crystal & space group & functional & result \\
\hline
Gd(OH)S & No. 62 & ML-r²SCAN & clamped-ion dielectric permittivity ε(∞) 4.83 \\
Cd₂SO₄ & No. 13 & ML-HSE & clamped-ion dielectric permittivity ε(∞) 3.42 \\
Li₃Zn₂Be₈B₃O₁₆ & No. 81 & ML-r²SCAN & r2SCAN-calculated ε_inf 3.03 \\
Zn₂PtC₆ & No. 9 & ML-r²SCAN & r2SCAN-calculated ε_inf 7.43 \\
Al2CuO4 & P42/ncm & ML-HSE06, on the structure from r2SCAN+U & clamped-ion dielectric permittivity ε(∞) 3.45 \\
CaBa₃Mn₄O₁₂ & No. 204 & ML-HSE & clamped-ion dielectric permittivity ε(∞) 6.84 \\
La3AuGeSe7 & P63 & ML-r²SCAN & clamped-ion dielectric permittivity ε(∞) 8.2 \\
YSc₆CrSe₃S₉ & No. 29 & ML-r2SCAN and HSE06 & clamped-ion dielectric permittivity ε(∞) 7.43 \\
C₁₄H₁₁N₂O₁₁Tb & No. 2 & ML-r²SCAN & r2SCAN-calculated ε_inf 2.94 \\
Sr₂Mg₅Be₃Te₁₀ & No. 15 & ML-HSE & clamped-ion dielectric permittivity ε(∞) 6.45 \\
HfSeTe & No. 156 & ML-r²SCAN & r2SCAN-calculated ε_inf 11.7 \\
K2Rh2SnO6 & C2/m & ML-HSE & clamped-ion dielectric permittivity ε(∞) 4.03 \\
K₆SrI₈ & No. 225 & ML-r²SCAN & r2SCAN-calculated ε_inf 2.72 \\
Zn₃MoN₄ & No. 13 & ML-r²SCAN & r2SCAN-calculated ε_inf 8.3 \\
Zn₁₀Cd₄GeTe₁₆ & No. 44 & ML-r²SCAN & clamped-ion dielectric permittivity ε(∞) 8.6 \\
K₂PtO₂ & No. 71 & ML-HSE & clamped-ion dielectric permittivity ε(∞) 3.71 \\
LiCa₂IO₆ & No. 14 & ML-r²SCAN & clamped-ion dielectric permittivity ε(∞) 3.36 \\
Sc₂SO₆ & No. 150 & ML-r2SCANh & clamped-ion dielectric permittivity ε(∞) 3.67 \\
Cd₂W(CO)₈ & No. 140 & ML-r²SCAN & clamped-ion dielectric permittivity ε(∞) 3.36 \\
Al(SO₄)F & No. 15 & ML-HSE & clamped-ion dielectric permittivity ε(∞) 2.34 \\
YMoO₄ & No. 5 & ML-HSE & clamped-ion dielectric permittivity ε(∞) 5.02 \\
LaZn2NbN4 & I-42m & ML-HSE & clamped-ion dielectric permittivity ε(∞) 6.77 \\
Sr₂Bi₂O₅ & No. 46 & ML-r²SCAN & r2SCAN-calculated ε_inf 4.74 \\
Sr3Al2As4 & P-3m1 & ML-r²SCAN & r2SCAN-calculated ε_inf 8.3 \\